At the ML-r2SCAN level, Ta3Nb2W in No. 74 shows an unscreened plasma frequency of 7.10 eV.
According to ML-r2SCAN+U, Li2CoSi2O6 in No. 43 (remark: without LO-TO splitting) has a highest optical phonon frequency at Γ of 1068 cm^-1.